Rough figures, taken from calculations and perturbed at random

| crystal | symmetry | case | method | remark | result |
|---|---|---|---|---|---|
| zinc-blende CdTe | F-43m | vacancy on the Cd site paired with a missing Te atom | approximate HSE06 | - | binding energy (positive if they attract) (Fermi level at the valence band's top) 0.72 eV |
| 4H-SiC | - | nearest-neighbour configuration of substitutional N on the C site and one C atom in place of a host Si atom | approximate HSE06 | - | binding energy (positive if they attract) (between neutral defects) 1.73 eV |
| HfZrO4 | Pc | nearest-neighbour pair of substitutional N on the O site and the Y-on-Hf substitution, an ordered alloy | approximate HSE06 | the host may rearrange around N_O–Y_Hf(+6); N_O–Y_Hf(+6) may not be converged; the host may rearrange around N_O(+7); N_O(+7) may not be converged; the host may rearrange around Y_Hf(+1) | binding energy (positive if they attract) (Fermi level at the host's own trapped hole's level) 1.21 eV |
| silicon | - | single Bi atom replacing Si immediately neighbouring a single P atom replacing Si | approximate HSE06 | - | thermodynamic +2/+1 level above the valence band 0.85 eV |
| wurtzite AlN | P63mc | Si_Al-Y_Al pair | approximate HSE06 | - | binding energy (positive if they attract) (Si_Al(+1) + Y_Al(0) → Si_Al–Y_Al(+1)) 0.47 eV |
| monoclinic HfO2 | - | Al on the Hf site paired with a Cu_i interstitial | approximate HSE06 | - | distance of the 0/-2 level below the conduction band 0.84 eV |
| Cu | Fm-3m | Co substituting Cu and migrating via a Cu vacancy, fcc | approximate r2SCAN | - | diffusion barrier (in all three dimensions) 0.53 eV |
| SrTiO3 | I4/mcm | diffusing W interstitials in the +6 charge state, tetragonal | approximate r2SCAN | In r2SCAN a form with the displaced host atom further from the guest, or the host further rearranged, lies up to 0.1 eV below the lowest compact form | diffusion barrier (in all three dimensions) 4.09 eV |
| sapphire (Al2O3) | - | one Cl atom in place of a host O atom and Ca occupying one Al site on neighbouring sites | approximate HSE06 | - | binding energy of the +2 complex 0.6 eV |
| zinc-blende AlAs | - | complex of oxygen replacing an arsenic atom and a V_Al vacancy | approximate HSE06 | v_Al can rearrange into a lower defect | binding energy with the Fermi level at mid-gap 2.33 eV |
| alpha-quartz SiO2 | - | S occupying one O site paired with one S atom in place of a host O atom at nearest-neighbour distance | approximate HSE06 | - | ε(+2/+1) referenced to the valence band edge 1.61 eV |
| InGaZnO4 | P2/m | Si_Ga-F_i pair, an ordered alloy | approximate HSE06 | Si_Ga–F_i(+2) can rearrange into a lower defect; Si_Ga–F_i can rearrange into a lower defect; the host may rearrange around Si_Ga–F_i(+2) | distance of the +2/+1 level below the conduction band 2.72 eV |
| zinc-blende GaAs | - | nearest-neighbour pair of the Mg-on-Ga substitution and a single N atom replacing As | approximate HSE06 | - | binding energy (positive if they attract) (Fermi level at mid-gap) 0.17 eV |
| wurtzite GaN | P63mc | Fe on Ga's site next to S on N's site | approximate HSE06 | - | +1/0 thermodynamic level (from VBM) 2.11 eV |
| hexagonal La2O3 | - | nearest-neighbour configuration of substitutional Al on the La site and Y occupying one La site | approximate HSE06 | - | binding energy (positive if they attract) (between neutral defects) 0.22 eV |
| BAs | F-43m | Sn_B–V_B pair with charge -2, zinc-blende | approximate r2SCAN | The r2SCAN search in 216 sites also met a path whose top is at only about 3.6 eV | energy barrier for diffusion (excluding formation) (in all three dimensions) 3.98 eV |